Predictions of a model fitted to DFT for real and hypothetical materials (not first-principles results)

Within ML-PBEsol+U, the strontium ruthenium oxide Sr3Ru2O7 (#36) is found to have a maximum harvesting FOM (e_31,f)²/(ε_0ε_r) of 0.92 GPa.

Within ML-DFT-r2SCAN, Nb4WAu3 (Pmmm) is found to have a −Re(ε)/Im(ε) at a wavelength of 633 nm of 0.23.